ML-r2SCAN meta-GGA gives VRhSn6 (space group P4/mmm) an interband contribution to ε_2 at 1.5 eV of 39.8.

ML-r2SCAN meta-GGA predicts that Sc2Ta2ZnAgRh2 (space group P4mm) has an interband contribution to ε_2 at 1.5 eV of 25.3.

ML-r2SCAN meta-GGA gives GdCoNb3 (space group I4mm, tetragonal) an interband contribution to ε_2 at 1.5 eV of 34.1.

ML-r2SCAN meta-GGA predicts that V4Pt2GeP (space group P-3m1, trigonal) has an interband contribution to ε_2 at 1.5 eV of 29.6.

ML-r2SCAN meta-GGA gives La2Re4GeCu3 (space group P-4m2) an interband contribution to ε_2 at 1.5 eV of 30.1.

ML-r2SCAN meta-GGA predicts that MgLa2Pt (space group P4mm, tetragonal) has an interband contribution to ε_2 at 1.5 eV of 29.2.

ML-r2SCAN meta-GGA predicts that TaSnAs (space group Fddd, orthorhombic) has an interband contribution to ε_2 at 1.5 eV of 23.2.

ML-r2SCAN meta-GGA predicts that Hf2TiN3 (space group I4/mmm, tetragonal) has an interband contribution to ε_2 at 1.5 eV of 8.6.

ML-r2SCAN meta-GGA predicts that Ba2Pd6SnTm (space group R-3m, rhombohedral) has an interband contribution to ε_2 at 1.5 eV of 16.4.

ML-r2SCAN meta-GGA gives Sc4IrCu2Al (space group R-3m, rhombohedral) an interband contribution to ε_2 at 1.5 eV of 16.1.

ML-r2SCAN meta-GGA gives Ca3Ir2Cu2Si4 (space group Immm, orthorhombic) an interband contribution to ε_2 at 1.5 eV of 20.2.

ML-r2SCAN meta-GGA gives Sc2FeMg5B2 (space group P4/mbm) an interband contribution to ε_2 at 1.5 eV of 25.5.

ML-r2SCAN meta-GGA predicts that Sr3YPt24 (space group Cmmm) has an interband contribution to ε_2 at 1.5 eV of 31.4.

ML-r2SCAN meta-GGA gives CrGeTe (space group I4/mmm, tetragonal) an interband contribution to ε_2 at 1.5 eV of 17.7.

ML-r2SCAN meta-GGA gives CaLaPt (space group Amm2, orthorhombic) an interband contribution to ε_2 at 1.5 eV of 19.2.

ML-r2SCAN meta-GGA gives Y6Si2SeTe3 (space group C2/m, monoclinic) an interband contribution to ε_2 at 1.5 eV of 8.2.

ML-r2SCAN meta-GGA predicts that ScNi4As2 (space group P42/mnm, tetragonal) has an interband contribution to ε_2 at 1.5 eV of 20.0.

ML-r2SCAN meta-GGA gives YInCu4Pt9Rh9 (space group P21/m) an interband contribution to ε_2 at 1.5 eV of 38.8.

ML-r2SCAN meta-GGA predicts that Rh6Ni2B (space group Fm-3m, cubic) has an interband contribution to ε_2 at 1.5 eV of 35.4.

ML-r2SCAN meta-GGA gives SrPd2Ni4 (space group P42/mnm, tetragonal) an interband contribution to ε_2 at 1.5 eV of 25.7.

ML-r2SCAN meta-GGA predicts that Y2HfZr3Si2 (space group R3m, rhombohedral) has an interband contribution to ε_2 at 1.5 eV of 24.6.

ML-r2SCAN meta-GGA gives Bi3Rh4In (space group I4/mmm, tetragonal) an interband contribution to ε_2 at 1.5 eV of 26.2.

ML-r²SCAN+rVV10 gives Ga2Bi2P (space group P31, trigonal) an interband contribution to ε_2 at 1.5 eV of 24.3.

ML-r2SCAN meta-GGA predicts that V2Tc (space group P4/mmm, tetragonal) has an interband contribution to ε_2 at 1.5 eV of 35.7.